Surrogate-model predictions

## cubic GeTe(100) with an InP(100) overlayer
ML-r2SCAN+rVV10 results
work of separation: 1.14 J/m²

## Bi(0001) on NiSi2(111) (fluorite structure)
ML-r2SCAN+rVV10 results
remark: this method has passed no lab check, and failed one on pairs that react
work of separation: 0.64 J/m²

## InGaAs2(100) [zincblende (110)] with a TaNi2(112) overlayer
ML-r2SCAN+rVV10 results
remark: this method failed a lab check: work of separation
work of separation: 2.23 J/m²

## Ga2AsP(001) [zincblende (100)] with a RhTe(10-10) overlayer
ML-r2SCAN+rVV10 results
remark: this method failed a lab check: work of separation
work of separation: 0.46 J/m²

## BaSiO3(001) with a ZrW2(110) overlayer
ML-r2SCAN+rVV10 results
remark: this method failed a lab check: work of separation
work of separation: 1.2 J/m²

## tetragonal GeO2(100) with a PbF4(001) overlayer
ML-r2SCAN+rVV10 results
work of separation: 0.64 J/m²

## BaS(100) with a Co2FeAl(100) overlayer
ML-r2SCAN+rVV10 results
remark: this method failed a lab check: work of separation
work of separation: 1.23 J/m²

## Pm-3m ZrRu(110) on R-3c GaF3(0001)
ML-r2SCAN+rVV10 results
remark: this method failed a lab check: work of separation
work of separation: 2.81 J/m²

## KMgF3(110) with a Nb(110) overlayer
ML-r2SCAN+rVV10 results
remark: this method failed a lab check: work of separation
work of separation: 0.73 J/m²

## Ti5Al2C3(0001) with an YCu5(10-10) overlayer
ML-r2SCAN+rVV10 results
work of separation: 3.57 J/m²

## InAs(100) with a KH(100) overlayer
ML-r2SCAN+rVV10 results
work of separation: 0.55 J/m²

## Pd(111) on TaSi2(0001) (C40 structure)
ML-r2SCAN+rVV10 results
remark: this method has passed no lab check, and failed one on pairs that react
work of separation: 4.5 J/m²

## Pm-3m HfRu(110) on I41/amd ScPO4(110)
ML-r2SCAN+rVV10 results
remark: this method failed a lab check: work of separation
work of separation: 1.36 J/m²

## Fm-3m ScB12(111) on Fm-3m PbSe(111)
ML-r2SCAN+rVV10 results
remark: this method failed a lab check: work of separation
work of separation: 0.83 J/m²

## MnPd(110) with a Na(110) overlayer
ML-r2SCAN+rVV10 results
work of separation: 1.46 J/m²

## Mo(110) with a VIr3(110) overlayer
ML-r2SCAN+rVV10 results
work of separation: 5.58 J/m²